# Output of a DFT surrogate

Ti8Al2Mo3N3 (space group P-3m1) / ML-r2SCAN / volume-normalized absorption cross section of a small nanosphere in water (700–1350 nm): 4.18 μm²/μm³